Compound & Space group & Case & Functional & Remark & Result \\
\hline
γ-lanthanum & - & Se in dilute solid solution & ML-r2SCAN & - & solution energy relative to the elemental solute -2.73 eV \\
Ir(111)–Si-ended 312 MAX-type Ti$_{3}$SiC$_{2}$(0001) interface & - & - & ML-r2SCAN+rVV10 & this method failed a lab check & work of separation (WoS) 4.67 J/m2 \\
RbCu$_{3}$O$_{2}$ & #155 & - & ML-r2SCAN & - & total (electronic + ionic) dielectric constant 7.2 \\
(112)-oriented SrRh$_{2}$Se$_{4}$ surface & #59 & from the bulk band edges & ML-HSE06 & - & E$_{vac}$ − E$_{VBM}$ 5.41 eV \\
SrMg9Rh2 & P-1 & - & ML-r2SCAN & - & intraband plasma frequency 3.69 eV \\
(111)-oriented OsTi surface & #221 & - & ML-r2SCAN & - & surface energy 3.50 J/m2 \\
Rb$_{2}$CSeO$_{5}$ & #4 & - & ML-r2SCAN & - & bulk elastic modulus 21.4 GPa \\
MgSrO2 & R-3m & interstitial H & ML-r2SCAN with HSE06 band edges & further charges may be stable & (+/0) level relative to the valence band maximum 3.67 eV \\
($\bar{1}$11)-oriented Ni$_{7}$MgSi$_{8}$ surface & #2 & - & ML-r2SCAN & - & energy of adsorption of NH$_{3}$ (r²SCAN meta-GGA) -1.04 eV \\
Nb(110)–MoSi-ended A15-type Mo$_{3}$Si(001) interface & - & - & ML-r2SCAN+rVV10 & this method failed a lab check & work of separation (WoS) 4.47 J/m2 \\
IrSnGe & #12 & - & ML-r2SCAN & - & predicted energy band gap 0.00 eV \\
Ba$_{8}$Zn$_{3}$Cu$_{2}$Ni$_{5}$O$_{8}$ & #12 & - & ML-r2SCAN+U & without LO-TO splitting & highest-frequency Γ mode without LO–TO splitting 581 cm-1 \\
C2/c LaNbO4(110) on Pnna BiNbO4(010) & - & - & ML-r2SCAN+rVV10 with HSE06 band edges & - & valence band offset of LaNbO$_{4}$ with respect to BiNbO$_{4}$ -0.30 eV \\
VPd$_{2}$/Si(100) stack, with segregated Ge & - & - & ML-r2SCAN & - & interfacial energy per unit area (γ$_{int}$) -0.47 J/m2 \\
C$_{18}$H$_{42}$N$_{4}$O$_{4}$ & #2 & - & ML-r2SCAN+rVV10 & - & predicted energy band gap 5.47 eV \\
Cu2ScInO4 & P-3m1 & - & ML-r2SCAN & - & electron effective mass 0.57 m_e \\
Ba$_{3}$Fe$_{2}$O$_{6}$ & #64 & - & ML-r2SCAN+U & - & electron effective mass 9.2 m_e \\
rhombohedral BiFeO$_{3}$(11$\bar{2}$0)/orthorhombic KNbO$_{3}$(100) heterojunction & - & - & ML-r2SCAN+rVV10 with HSE06 band edges & - & valence band offset of BiFeO$_{3}$ with respect to KNbO$_{3}$ 0.81 eV \\
Cd4ZnS5 & R3m & Li on Zn's site & ML-r2SCAN with HSE06 band edges & further charges may be stable & (0/-) level relative to the valence band maximum 0.21 eV \\
P63/mmc WS2(0001) on I-42d CdSnAs2(101) & - & - & ML-r2SCAN+rVV10 with HSE06 band edges & - & valence band offset of WS$_{2}$ with respect to CdSnAs$_{2}$ -0.53 eV \\
P213 PtAl(100) on F-43m AlP(110), fit 2 & - & - & ML-r2SCAN+rVV10 & this method failed a lab check & work of interfacial separation 1.48 J/m2 \\
AgGaHfS$_{4}$ & #74 & - & ML-r2SCAN & without LO-TO splitting & highest-frequency Γ mode without LO–TO splitting 375 cm-1 \\
(10$\bar{1}$4)-oriented ScNbC$_{2}$ surface & #166 & - & ML-RPBE & - & N adsorption energy (RPBE) -0.35 eV \\
Ba$_{2}$Th$_{15}$BiTe$_{19}$ & #11 & - & ML-PBEsol & - & shear modulus 23.8 GPa \\
(10$\bar{1}$0)-oriented Al$_{4}$GeC$_{4}$ surface & #186 & from the bulk band edges & ML-r2SCAN & - & E$_{vac}$ − E$_{VBM}$ 4.54 eV \\
cubic Mg$_{2}$Si(111) with a cubic Co$_{2}$MnSi(111) overlayer & - & - & ML-r2SCAN+rVV10 & this method failed a lab check & work of interfacial separation 2.71 J/m2 \\
AcCu$_{3}$ & #62 & - & ML-r2SCAN+rVV10 & - & bulk elastic modulus 77 GPa \\
Co$_{2}$RhPt$_{8}$ & #12 & - & ML-r2SCAN & - & predicted energy band gap 0.00 eV \\
Sr$_{2}$PtAuN & #123 & - & ML-r2SCAN & - & predicted energy band gap 0.00 eV \\
C$_{12}$H$_{18}$Mn$_{3}$N$_{4}$O$_{18}$ & #2 & - & ML-r2SCAN+U & - & effective hole mass 16.7 m_e \\
(111)-oriented Ca$_{16}$Th$_{15}$TiN$_{32}$ surface & #115 & - & ML-r2SCAN & - & surface energy 1.16 J/m2 \\
Ge$_{0.66}$B$_{0.31}$Co$_{0.03}$ glass & - & - & ML-r2SCAN & a learned potential made the glass; the modulus is about 15% above a fully relaxed glass's & modulus of elasticity 101 GPa \\